Values estimated by a neural network (not first-principles results).

At the ML-RPBE level, the (001) surface plane of Fe3NiP2 (space group #2) shows a S adsorption energy (RPBE) of -1.32 eV. At the ML-HSE06 hybrid DFT level, a missing oxygen atom (v_O) in La3Ga5O12 (space group #230) (remark: further charges may be stable) shows a (0/1+) thermodynamic transition level above the valence band edge of 3.08 eV. At the ML-r2SCAN, quasi-harmonic to first order level, Mn6InTe3As4 (space group #10) shows a direction-averaged linear expansion coefficient αL(300 K) computed with the r2SCAN functional of 16.8 ppm/°C. At the ML-r2SCAN meta-GGA level, CaFe2WSb(PO4)6 (space group P1) shows a bulk elastic modulus of 65 GPa. At the ML-HSE06 hybrid DFT level, the (114) surface plane of chalcopyrite-ordered GaAs0.5Sb0.5 (from the bulk band edges) shows an E_vac − E_VBM of 4.89 eV. According to ML-r2SCAN meta-GGA, the (110) surface plane of LaSi3 (space group #221) has a workfunction of 3.64 eV. At the ML-r2SCAN meta-GGA level, the (010) surface plane of BNiGa2 (space group #63) shows a CH3 adsorption energy using the regularized-restored SCAN (r²SCAN) functional of 0.49 eV. According to ML-r2SCAN+rVV10, Tl3SbSe3 (space group #198) (temperature: 300) has a κL (avg., isotopically pure, 300 K, r2SCAN-BTE) of 0.318 W/m·K. At the ML-r2SCAN+rVV10 level, EuSiIn2 (space group #63) shows a G of 30.5 GPa. According to ML-r2SCAN and r2SCAN+rVV10, BaSrH4O4 (space group #157) has an electronic part of the relative permittivity (εel) of 2.73. At the ML-r2SCAN+rVV10 with HSE06 band edges level, monolayer GeS on HfSiS (remark: this method failed a lab check) shows an electron injection barrier of 1.54 eV. At the ML-r2SCAN meta-GGA level, Ti3TlC (space group Pm-3m) shows a bulk elastic modulus of 155 GPa. At the ML-r2SCAN meta-GGA level, Rb2TiF6 (space group #225) shows an electronic part of the relative permittivity (εel) of 2.08. At the ML-r2SCAN+rVV10 level, Y5Sb9Te19S4 (space group #87) (remark: without LO-TO splitting) shows a highest optical phonon frequency at Γ of 275 cm⁻¹. At the ML-r2SCAN+rVV10 with HSE06 band edges level, Al(111) on Y2SiO5(−111) (X2 oxyorthosilicate structure) shows an electron injection barrier of 2.18 eV. According to ML-r2SCAN+rVV10, Ge10H15NO (space group #4) has a CBM effective mass of 0.97 mₑ. According to ML-r2SCAN meta-GGA, I in the Ni matrix (T = 600 K) has a grain boundary segregation free energy of -1.33 eV. At the ML-r2SCAN with HSE06's shift level, non-crystalline silicon aluminum oxynitride (Al/(Si+Al) = 0.26, N/(N+O) = 0.51) (remark: a learned potential made the glass; this method failed a lab check) shows an estimated Tauc gap of 5.17 eV. At the ML-r2SCAN and r2SCAN+rVV10 level, Mg2Sr3CaO6 (space group #12) shows a static k value of 21.0. At the ML-RPBE level, the (012) surface plane of RhVSb (space group #14) shows a workfunction of 4.23 eV. According to ML-r2SCAN+rVV10 with HSE06 band edges, P63/mmc Sc2O2S(0001) on P31c Si3N4(10-10) has a valence band offset ΔEv (positive if lower in Si3N4) of -0.36 eV. According to ML-r2SCAN meta-GGA, the HfO2/largely disordered BeTi interface (remark: a learned potential made the glass; this method failed a lab check) has an effective metal work function of 3.65 eV. According to ML-HSE06 + SOC, the junction between AlAs0.1875Sb0.8125 and In0.125Al0.875Sb (substrate: In0.3125Al0.6875As0.4375Sb0.5625(001)) (remark: this method failed a lab check) has a conduction band offset ΔEc (positive if lower in AlAs0.1875Sb0.8125) of 0.05 eV. At the ML-r2SCAN+rVV10 with HSE06 band edges level, WSSe monolayer (Se side down) supported on TiC(100) (remark: this method failed a lab check) shows an electron injection barrier of 1.20 eV. At the ML-r2SCAN+rVV10 level, non-crystalline Si0.36C0.23Co0.22N0.19 (ρ = 3.048 g/cm³) (remark: a learned potential made the glass) shows a ΔE_form of -0.14 eV/atom. According to ML-r2SCAN+U, Zn2InMoO5 (space group #160) has a bulk elastic modulus of 166 GPa. According to ML-r2SCAN meta-GGA, the ZrO2/crystalline Ti3WC4 interface (remark: a learned potential made the glass) has an ideal work of separation with unrelaxed surfaces of 1.60 J/m². At the ML-r2SCAN+rVV10 level, non-crystalline zirconium hafnium oxynitride (Hf/(Zr+Hf) = 0.32, N/(N+O) = 0.27) (remark: a learned potential made the glass) shows a ΔE_form of -3.10 eV/atom. According to ML-r2SCAN+rVV10 with HSE06 band edges, the monoclinic La2Si2O7(001)/trigonal Te(10-10) interface has a valence band offset ΔEv (positive if lower in Te) of -2.94 eV. According to ML-r2SCAN+rVV10, Na4Mg3(CO3)4(OH)2 (space group #10) has a CBM effective mass of 0.64 mₑ. According to ML-r2SCAN+U, MnUO4 (space group #182) (remark: without LO-TO splitting) has a highest optical phonon frequency at Γ of 715 cm⁻¹. At the ML-r2SCAN meta-GGA level, elpasolite-type (NH4)2NaAlF6 (remark: without LO-TO splitting) shows a highest optical phonon frequency at Γ of 3423 cm⁻¹.